Surrogate-model predictions

TiAl(101) on ZrSi(210) (FeB structure) by ML-estimated r²SCAN+rVV10 (remark: this method has passed no lab check, and failed one on pairs that react) → work of separation W$_{sep}$ 3.1 J/m^2
P63/mcm Zr5Ge3(10-10) on F-43m SiGe(110) by ML-estimated r²SCAN+rVV10 (remark: this method failed a lab check: work of separation) → work of separation W$_{sep}$ 3.25 J/m^2
LaAlO$_3$(10$\bar{1}$4) (rhombohedral perovskite type)–La(111) interface by ML-estimated r²SCAN+rVV10 (remark: this method failed a lab check: a work of adhesion's change between two substrates) → work of separation W$_{sep}$ 1.96 J/m^2
P6/mmm LaCu2(10-11) on P21/c Pd7Se2(10-1) by ML-estimated r²SCAN+rVV10 → work of separation W$_{sep}$ 3.02 J/m^2